Estimates, from a fitted model

# ML-estimated mean atomic volume [Å³ per atom]; ML-estimated highest optical phonon frequency [cm^-1]; ML-estimated volume modulus [GPa]; ML-estimated Debye temperature [K]; ML-estimated formation enthalpy [eV/atom]
Mg0.01Mn3Co0.99N0.74 | 11.40 570 147 450 -0.24
Ca3ZnSi2O8 | 12.62 1001 109 530 -3.18
Al0.1Ti0.9H2 (I4/mmm) | 7.44 1555 118 560 -0.46
Ag3CuVSiO7 | 12.68 1032 84 300 -1.52
Cs2Mo3Ti2O14 | 17.54 992 35.0 290 -2.44
Y9Fe10Mg10 | 21.4 274 57 290 -0.07
SnSe3O8 | 14.60 883 27.9 260 -1.09
KTaLi2ZnCl10 | 24.5 408 15.9 180 -1.78
CrMnF6 | 12.20 613 23.7 380 -2.87
DyCo4Ge2 (No. 136) | 14.08 314 146 370 -0.44
C5.5Te0.5H3ONClF3 | 13.00 3132 10.0 190 -0.54
NaAgMoH2O5 | 12.49 2000 39.6 260 -1.45
Na2NbNiO4F | 11.79 843 103 460 -2.42
TbCoC6N6O4 | 17.45 2412 34.1 290 -0.66
NaAg3Ti2O6 | 12.85 729 121 350 -1.98
K3LiTa2Se12 | 27.6 335 19.8 160 -0.86
Sr4NiGe2O8 | 15.08 801 94 390 -2.59
AsP3H8CO4 | 11.36 2858 13.4 280 -0.78
Ag3HoGe3H2O10 | 12.89 1568 87 280 -1.63
F (Fm-3m) | 15.24 1083 4.10 160 -0.16
LaRu0.06Nb0.94O4 | 13.81 828 114 370 -3.34
HfSb5 | 27.6 188 51 200 -0.27
TaPdAs | 15.63 271 178 250 -0.48
YMn2Ga4 | 16.58 266 94 360 -0.41
Cs2NaNbSnF12 | 17.39 683 20.5 210 -3.07
LiEuF4 | 12.19 484 73 360 -3.86
GaSnAg | 20.8 164 66 200 -0.05
MgBi4O7 | 15.32 650 69 260 -1.50
Fe2P3H3O8.95S0.05 | 11.92 2189 48.4 420 -1.82
Li2ScSi4O10F | 11.90 1141 85 630 -3.23
Li2Ce5Sb7 | 28.5 250 59 210 -1.10